Calculated results with some random noise added

Formula  Space group  System  Functional  Remark  Result
β-Ga2O3  C2/m  N_O-Zn_Ga complex  approximate HSE06  -  energy released by the reaction N_O(0) + Zn_Ga(-1) → N_O–Zn_Ga(-1) -0.25 eV
4H-SiC  -  P replacing a Si atom next to interstitial O  approximate HSE06  -  charge-neutral pair binding energy 0.22 eV
zinc-blende SiGe  -  Ge vacancy directly beside one Sn atom in place of a host Ge atom, an ordered alloy  approximate HSE06  Sn_Ge–v_Ge(-1) can rearrange into a lower defect; Sn_Ge(0) can rearrange into a lower defect; v_Ge(-1) can rearrange into a lower defect  binding energy (positive if they attract) (Sn_Ge(0) + v_Ge(-1) → Sn_Ge–v_Ge(-1)) 0.7 eV
AlN  -  B interstitial with charge -1, wurtzite, unpaired electrons: 2  approximate r2SCAN  If the spin changes on the way, to 0 unpaired electrons, the barrier in r2SCAN could be as low as 0.70 eV; In HSE06 the form with 0 unpaired electrons is 0.08 eV lower, and its own barrier is 0.64 eV  kinetic barrier to long-range diffusion (within the (0 0 1) plane) 2.7 eV
zinc-blende GaAs  F-43m  complex of an As_Ga substitution and Se on the As site  approximate HSE06  -  neutral-state association energy 0.31 eV
CuAu-I ordered InGaAs2  P-4m2  In vacancy adjacent to Te occupying one As site, an ordered alloy  approximate HSE06  v_In can rearrange into a lower defect  charge-conserving binding energy for Te_As(+1) + v_In(-2) + e⁻ → Te_As–v_In(-2) 1.64 eV
α-Al2O3  -  first-neighbour pair formed by one Zr atom in place of a host Al atom and Ge at a site normally held by Al  approximate HSE06  -  binding energy for Ge_Al(+1) + Zr_Al(+1) → Ge_Al–Zr_Al(+2) -0.3 eV
HfO2  P21/c  +3 state of Fe_i, monoclinic, unpaired electrons: 3  approximate r2SCAN  If the spin changes on the way, to 5 unpaired electrons, the barrier in r2SCAN could be as low as 3.09 eV; If the spin changes on the way, to 5 unpaired electrons, the barrier in HSE06 could be as low as 2.86 eV  migration barrier (in all three dimensions) 3.32 eV
zinc-blende GaP  F-43m  nearest-neighbour pair of the Ga monovacancy and the Si-on-Ga substitution  approximate HSE06  Si_Ga–v_Ga can rearrange into a lower defect; v_Ga can rearrange into a lower defect  pair binding energy (Si_Ga(+1) + v_Ga(-2) → Si_Ga–v_Ga(-1)) 1.07 eV
hafnon, HfSiO4  -  P_Si-P_Si complex  approximate HSE06  -  binding energy of the complex formed via P_Si(+1) + P_Si(+1) → P_Si–P_Si(+2) -0.37 eV
InGaZnO4  P2/m  vacant O site beside an O vacancy, an ordered alloy  approximate HSE06  -  complex binding energy for total charge 0 0.11 eV
zincblende BAs  F-43m, no. 216  vanadium hopping between interstitial positions, net charge 0, unpaired electrons: 1  approximate HSE06  If the spin changes on the way, to 3 unpaired electrons, the barrier in r2SCAN could be as low as 2.75 eV; If the spin changes on the way, to 3 unpaired electrons, the barrier in HSE06 could be as low as 2.60 eV  migration barrier (in all three dimensions) 2.96 eV
wurtzite ZnO  -  N-on-O substitution immediately neighbouring S occupying one O site  approximate HSE06  N_O–S_O can rearrange into a lower defect  binding energy for all-neutral constituents 0.13 eV
HfZrO4  Pc  H at an interstitial site next to W occupying one Hf site, an ordered alloy  approximate HSE06  some electrons of W_Hf–H_i(-3) may be the host's own  ε(-2/-3) − E_V 4.4 eV
bulk 2H-WS2  -  Mo_W substitution next to interstitial H  approximate HSE06  -  0/-1 thermodynamic level (from VBM) 0.79 eV
2H-WSe2  P63/mmc  nearest-neighbour pair of Nb on the W sublattice and the N_Se substitutional defect  approximate HSE06  -  binding energy for N_Se(0) + Nb_W(-1) + h⁺ → N_Se–Nb_W(0) 0.71 eV